Machine-learning estimates for known or invented materials.

Formula, Symmetry, Method, m_h* [m_0]
TlAg2AsS4, I222, ML-DFT-r2SCAN, 0.59